Machine-learning estimates, not calculations

1. bixbyite In2O3 (Ia-3), Be on In's site next to Y on In's site: surrogate DFT-HSE06 (remark: shallow levels aren't counted) (+/0) thermodynamic transition level above the valence band edge 0.94 eV